Machine-learning estimates, not calculations

crystal; method; remark; work of separation [J/m²]
cubic LaSe(100)/cubic LaB6(111); ML-predicted r2SCAN+rVV10; -; 1.16
I4/mmm In(110) on Fm-3m NaH(100); ML-predicted r2SCAN+rVV10; this method failed a lab check: work of separation; 0.42
Fm-3m ScAs(100) on C2/m TiO(20-1); ML-predicted r2SCAN+rVV10; -; 1.51
tetragonal MoSi2(001)/hexagonal MoTe2(0001); ML-predicted r2SCAN+rVV10; this method failed a lab check: work of separation; 0.63
cubic Nb3Sn(110)/tetragonal TiGa3(112); ML-predicted r2SCAN+rVV10; -; 4.15
cubic ScSb(100)/tetragonal Zr3Te(110); ML-predicted r2SCAN+rVV10; -; 2.22
hexagonal CrSb(10-10)/ReO3-type UO3(100); ML-predicted r2SCAN+rVV10; this method failed a lab check: work of separation; 1.18
body-centered cubic Li(110)/hexagonal MoSe2(0001); ML-predicted r2SCAN+rVV10; this method failed a lab check: work of separation; 1.07